# Values estimated by a neural network for possibly hypothetical materials (not first-principles results)

non-crystalline Ti<sub>14</sub>Y<sub>36</sub>Zr<sub>50</sub> | ML-r2SCAN (remark: a learned potential made the glass) | formation energy relative to the pure elements: 0.19 eV atom⁻¹
Te<sub>15</sub>H<sub>10</sub>N<sub>2</sub>O (P2<sub>1</sub>, No. 4) | ML-HSE06 | predicted energy band gap: 1.13 eV
CuRhTi (C2/c, No. 15), (301) facet | ML-r2SCAN | surface energy per unit area: 1.98 J m-2
Zr<sub>0.68</sub>Bi<sub>0.32</sub>O<sub>1.84</sub> glass | ML-r2SCAN+rVV10 (remark: a learned potential made the glass) | formation energy relative to the pure elements: -2.99 eV atom⁻¹